compound & symmetry & case & method & remark & result \\
\hline
amorphous SiO$_2$/HfO$_2$ with a mixed-oxide dipole layer (75% Sn, 25% Ge) & - & - & ML-DFT (r2SCAN) & a learned potential made the glass; this method failed a lab check; the HfO2 is largely crystalline & Vth change -0.04 V \\
TiN(100)/monolayer HfSe$_2$ & - & - & ML-r²SCAN+rVV10 & - & unrelaxed interfacial cleavage energy 0.9 J/m2 \\
BiGa$_{0.75}$Sc$_{0.25}$O$_3$/SrSnO$_3$ heterojunction, coherently strained to (001)-oriented NdGaO$_3$ & - & - & an ML model of a dielectric-dependent hybrid+SOC & this method failed a lab check & valence band offset ΔE$_v$ (positive if lower in SrSnO$_3$) 1.7 eV \\
orthorhombic SrWON$_2$ & Pmc2$_1$ & - & ML-r²SCAN+U and HSE06 & - & total (electronic + ionic) dielectric constant 37 \\
hexagonal Y$_5$Zn$_{15}$In$_2$Pd & P6$_3$mc & - & ML-DFT (r2SCAN) & - & Drude plasma energy ħΩ_p 2.6 eV \\
NaAsTe & R-3 & (0001) surface & an ML model of the study of adsorption in HSE06 (starting from r²SCAN's structures) & - & S adsorption energy (HSE06) 0.6 eV \\
triclinic Cs$_5$La$_2$InFeTe$_8$ & P$\bar{1}$ & - & ML-r²SCAN+rVV10 & - & estimated energy band gap 0.9 eV \\
rhombohedral SrV$_6$ & R$\bar{3}$ & (40$\bar{4}$1)-oriented surface & ML-DFT (r2SCAN) & - & E$_{surf}$ 1.2 J/m2 \\